# Approximate values from a learned model (not calculations)

[ML-r²SCAN+rVV10 with HSE06 band edges] 1L-SnSe2 in contact with Nb2CS2 (remark: this method failed a lab check): electron barrier = 0.64 eV
[ML-r²SCAN+rVV10 with HSE06 band edges] 1L-PdSe2 in contact with CoSi2(110) (remark: this method failed a lab check): electron barrier = 1.08 eV
[ML-r²SCAN+rVV10 with HSE06 band edges] 1L-BiOBr in contact with Y(0001) (remark: this method failed a lab check): electron barrier = -0.71 eV
[ML-r²SCAN+rVV10 with HSE06 band edges] 1L-GeS in contact with Al(110) (remark: this method failed a lab check): electron barrier = 0.88 eV
[ML-r²SCAN+rVV10 with HSE06 band edges] 1L-MoSe2 in contact with Ti3C2Cl2 (remark: this method failed a lab check): electron barrier = 0.82 eV
[ML-r²SCAN+rVV10 with HSE06 band edges] 1L-arsenene in contact with Y(0001) (remark: this method failed a lab check): electron barrier = 1.11 eV
[ML-r²SCAN+rVV10 with HSE06 band edges] 1L-BiOCl in contact with 1T-TaS2 (remark: this method failed a lab check): electron barrier = 0.62 eV
[ML-r²SCAN+rVV10 with HSE06 band edges] monolayer SnS2 on Au(111) (remark: this method failed a lab check): electron barrier = 0.17 eV
[ML-r²SCAN+rVV10 with HSE06 band edges] 1L-PdS2 in contact with ZrC(100) (remark: this method failed a lab check): electron barrier = 0.53 eV
[ML-r²SCAN+rVV10 with HSE06 band edges] 1L-BiOCl in contact with Tl(0001) (remark: this method failed a lab check): electron barrier = -0.42 eV
[ML-r²SCAN+rVV10 with HSE06 band edges] 1L-WSi2N4 in contact with Co(10-10) (remark: this method failed a lab check): electron barrier = 0.54 eV
[ML-r²SCAN+rVV10 with HSE06 band edges] monolayer Bi2Te3 on Sn(101) (remark: this method failed a lab check): electron barrier = -0.65 eV